Predictions of a model fitted to DFT for materials that may not exist

Ca2Zn3GaRh in R3m, no. 160 by ML-r2SCAN+rVV10 => Re(ε) at 633 nm -6.6